Estimated by a model fitted to DFT

| crystal | space group | system | theory | result |
|---|---|---|---|---|
| diamond-cubic Ge | Fd-3m | Ag_Ge-Sb_Ge complex | ML-predicted HSE06 | energy lowering upon pairing, Ag_Ge(-2) + Sb_Ge(+1) → Ag_Ge–Sb_Ge(-1) 0.81 eV |
| wurtzite GaN | - | complex of a Cl atom occupying a N site and Sn in place of one Ga atom | ML-predicted HSE06 | binding energy when E_F lies at the valence band's top -1.42 eV |
| monoclinic HfO2 | P21/c | Te_O-F_i pair | ML-estimated HSE06 | binding energy of the pair in charge state -3 0.6 eV |
| Si-I | - | S at a Si site next to an extra, interstitial Cu atom | surrogate HSE06 | energy released by the reaction S_Si(0) + Cu_i(0) → S_Si–Cu_i(0) 1.14 eV |
| θ-Al2O3 | C2/m | Te in place of one O atom beside Li substituting for Al | ML-HSE06 | energy lowering upon pairing, Li_Al(-2) + Te_O(+1) → Li_Al–Te_O(-1) 2.3 eV |
| β-Ga2O3 | - | C occupying one O site directly beside interstitial O | ML-HSE06 | fixed-charge binding energy for C_O(+4) + O_i(0) → C_O–O_i(+4) 2.53 eV |
| wurtzite AlN | - | nearest-neighbor pair of Si in place of one Al atom and substitutional As on the N sublattice | ML-HSE06 | binding energy of the pair in charge state +3 -0.85 eV |
| hexagonal La2O3 | P-3m1 | Fe on La's site next to interstitial vanadium (V, which isn't a vacancy) | ML-estimated HSE06 | pairing energy (positive means attraction) for EF at the CBM 0.73 eV |